A machine-learned model estimated all of the following values to approximate the stated functional; they are not calculations or measurements. Some random noise has been added.

ML-estimated r2SCAN+rVV10 | an overlayer of Ru(0001) on baddeleyite-type ZrO2(-111) with 6.8 O atoms per square nanometre at the buried interface (remark: this method failed a lab check: a work of adhesion's change between two substrates) | work of separation | 1.40 J/m²
The ML-estimated HSE06 functional places the defect binding energy (pair and separate parts all uncharged, positive means bound) for the 1NN complex of the B_Ti substitutional defect with substitutional Br on the O site in rutile TiO2 at 3.68 eV.
The ML-estimated r2SCAN functional places the relaxed film-substrate work of separation for an interface holding 6.1e14 O atoms per square centimetre between CuAu(101) and TaN(110) (rock salt structure) (remark: not checked against measurements) at 0.52 J/m².
[ML-estimated HSE06] The defect-pair binding energy for the Co_i defect directly beside substitutional N on the Si site in SiGe, ordered as zinc blende (the real alloy is random) (remark: all defects neutral) is 1.52 eV.
At the ML-estimated HSE06 level, the interstitial trapping energy (energy before capture minus energy after, neutral charge states throughout) for the complex formed when interstitial Nb joins the B2V cluster in Si (Fd-3m) is 3.9 eV.
We report the ML-estimated HSE06 binding energy (neutral pair relative to its separate neutral parts, positive if bound) for a pair of adjacent defects in Si (Fd-3m) comprising the Cl-on-Si substitution and the B-on-Si substitution as 1.2 eV.
For a system consisting of the nearest-neighbour pair of the As_Mo substitutional defect and the Bi_Te substitutional defect in monolayer MoTe2, the ML-estimated HSE06 binding energy (cost of moving the two defects far apart, all species neutral) is about 1.4 eV.
For interstitial Co at the junction of Yb3Ge5 and Ge(001) (remark: an idealized interface), the dopant segregation energy at the ML-estimated r2SCAN level of theory is about -1.9 eV.
With the ML-estimated r2SCAN+rVV10 functional, the work of separation for Sn(100) on MoO2(-101) (tugarinovite structure) with S at a dose of 7.4e14 cm^-2 between them (remark: this method has passed no lab check, and failed one on pairs that react) works out to 0.59 J/m².
In ML-estimated HSE06, the binding energy (separated minus paired, all defects neutral) associated with an extra Mo atom between lattice sites immediately neighbouring As on a host lattice site in Ge (Fd-3m) is about 0.1 eV.
The ML-estimated r2SCAN functional places the relaxed separation work (lower of the values for leaving the impurity on the film or on the substrate) for the Ir(111)/RuO2(110) (rutile structure) boundary decorated with 11.5 atoms/nm² of S (remark: not checked against measurements) at 0.3 J/m².
For reference, the ML-estimated HSE06 association energy (energy released on pairing, with all species neutral) for a pair of adjacent defects in silicon comprising Se occupying one Si site and a single Cl interstitial is about 1.6 eV.
Entry for a single B atom replacing Si at the boundary between Si(001) and a film of amorphous Nb2O5 (remark: an idealized interface; a learned potential made the glass): ML-estimated r2SCAN solute segregation energy (energy with the dopant at its preferred interface site less that with it in the semiconductor) = about -0.5 eV.
With exchange and correlation described by ML-estimated r2SCAN+rVV10, the work of separation (relaxed, with the impurity staying on whichever surface gives the lower energy) for a film of Sb(0001) on Si-ended W5Si3-type W5Si3(110) with 1.25 ML of Cl at the interface (remark: this method has passed no lab check, and failed one on pairs that react) is 0.4 J/m2.
The ML-estimated HSE06 result for the pair stabilization energy (energy saved by combining two neutral defects into a neutral complex) of Pd substituting for B and the H interstitial side by side in bulk hexagonal BN is about 3.07 eV.
